ML estimates.

Formula; Symmetry; System; Functional; Remark; Result
CsMgSnCl5; Cm; -; ML-r2SCAN+rVV10; -; ρ 2.97 g/cm^3
Mg3RhCu2In3; P-62m; -; ML-r2SCAN; -; P-wave velocity V_P 4.30 km s⁻¹
Mg12Pt5Ag intermetallic; C2/m, no. 12; -; ML-r2SCAN; -; SOC-corrected formation energy -0.58 eV per atom
Zn2Ti2O5; Pm; -; ML-r2SCAN+U; -; ρ 4.91 g/cm^3
Cu2PtO4; P42/ncm; Sn on Pt's site; ML-r2SCAN, against HSE06's band edges; -; deepest defect level measured from the nearest band edge 0.402 eV
AsSiIn3; R-3; -; ML-r2SCAN+rVV10; -; ab-plane hole mass 0.56 m₀
gadolinium tantalum oxide (GdTa3O9); Pnma, no. 62; gadolinium antisite on the tantalum site, optimal growth conditions for forming the defect; ML-r2SCAN with HSE06 band edges; further charges may be stable; energy of formation for net charge +2 with the electron chemical potential at the VBM 3.10 eV
calcium magnesium gold fluoride (Ca3MgAu4F20); P1, no. 1; -; ML-r2SCAN+U; -; predicted fundamental gap including spin–orbit effects 2.85 eV